Task: estimate the ML-r2SCAN+rVV10 with HSE06 band edges result for a Mg_Al center in Al2BiSb (Pbca) (under the most favorable growth conditions for the defect) (remark: further charges may be stable).
Answer: E_form (E_F at midgap) 0.43 eV

Q: What does ML-r2SCAN+rVV10 with HSE06 band edges give for a Va_Hg center in HgIn3P2Se2 (P-4m2) (under the most favorable growth conditions for the defect) (remark: further charges may be stable)?
A: The E_form (E_F at midgap) is 1.31 eV.

Task: estimate the ML-r2SCAN+rVV10 with HSE06 band edges result for O on Sn's site in Sr3SnO (Pnma) (in the growth that favours it most) (remark: further charges may be stable).
Answer: E_form (E_F at midgap) 2.34 eV

Q: What does an ML model of the study of a defect (r2SCAN, against HSE06's band edges, with one trapped carrier's self-interaction removed) give for interstitial Cr in GaN (P63mc) (remark: further charges may be stable)?
A: The defect formation energy at mid-gap under the most favorable growth conditions is 4.23 eV.

Q: What does ML-r2SCAN with HSE06 band edges give for a Cr_Sn center in Cs3Hg2SnBi (P21/m) (under the most favorable growth conditions for the defect) (remark: further charges may be stable)?
A: The E_form (E_F at midgap) is 1.62 eV.

Task: estimate the ML model of the study of a defect (r2SCAN, against HSE06's band edges) result for Li on Hg's site in YNi2Ag3Hg2Pb2O9 (P2) (remark: further charges may be stable).
Answer: defect formation energy at mid-gap under the most favorable growth conditions 0.76 eV

Q: What does ML-r2SCAN+rVV10 with HSE06 band edges give for a Te_i center in SbAs3Te6 (P21/m) (under the most favorable growth conditions for the defect) (remark: further charges may be stable)?
A: The E_form (E_F at midgap) is 1.41 eV.

Task: estimate the ML-r2SCAN+rVV10 with HSE06 band edges result for a Va_Ag center in Ag2HfTe3 (Imm2) (under the most favorable growth conditions for the defect) (remark: further charges may be stable).
Answer: E_form (E_F at midgap) -0.16 eV